{"compound": "interface of ZnSe0.625Te0.375 with In0.4375Ga0.5625As0.5625P0.4375 on a (001) InP substrate", "method": "ML-HSE06 with spin–orbit coupling", "remark": "this method failed a lab check", "conduction band offset E_c(In0.4375Ga0.5625As0.5625P0.4375) − E_c(ZnSe0.625Te0.375) [eV]": -0.54}
{"compound": "interface of Mg0.3125Zn0.6875O with GaN on a (10−10) ZnO substrate", "method": "ML-HSE06 with spin–orbit coupling", "remark": "this method failed a lab check", "conduction band offset E_c(GaN) − E_c(Mg0.3125Zn0.6875O) [eV]": -0.10}
{"compound": "interface of Al0.6875Ga0.3125As0.5625P0.4375 with Al0.5Ga0.5P on a (110) Al0.9375Ga0.0625P substrate", "method": "ML-HSE06 with spin–orbit coupling", "remark": "this method failed a lab check", "conduction band offset E_c(Al0.5Ga0.5P) − E_c(Al0.6875Ga0.3125As0.5625P0.4375) [eV]": 0.15}
{"compound": "interface of In0.5Ga0.5P with Al0.875Ga0.125As0.875P0.125 on a (001) GaAs substrate", "method": "ML-HSE06 with spin–orbit coupling", "remark": "this method failed a lab check", "conduction band offset E_c(Al0.875Ga0.125As0.875P0.125) − E_c(In0.5Ga0.5P) [eV]": -0.04}
{"compound": "interface of In0.625Al0.375As0.3125P0.6875 with InAs0.9375Sb0.0625 on a (001) In0.4375Ga0.5625As substrate", "method": "ML-HSE06 with spin–orbit coupling", "remark": "this method failed a lab check", "conduction band offset E_c(InAs0.9375Sb0.0625) − E_c(In0.625Al0.375As0.3125P0.6875) [eV]": -0.84}
{"compound": "interface of In0.125Al0.75Ga0.125As with In0.375Ga0.625P on a (001) GaAs substrate", "method": "ML-HSE06 with spin–orbit coupling", "remark": "this method failed a lab check", "conduction band offset E_c(In0.375Ga0.625P) − E_c(In0.125Al0.75Ga0.125As) [eV]": 0.00}
{"compound": "interface of In0.25Ga0.75As with In0.5Ga0.5As on a (001) AlAs substrate", "method": "ML-HSE06 with spin–orbit coupling", "remark": "this method failed a lab check", "conduction band offset E_c(In0.5Ga0.5As) − E_c(In0.25Ga0.75As) [eV]": -0.11}
{"compound": "interface of In0.9375Ga0.0625P with Si0.1875Ge0.8125 on a (110) Ge substrate", "method": "ML-HSE06 with spin–orbit coupling", "remark": "this method failed a lab check", "conduction band offset E_c(Si0.1875Ge0.8125) − E_c(In0.9375Ga0.0625P) [eV]": 0.03}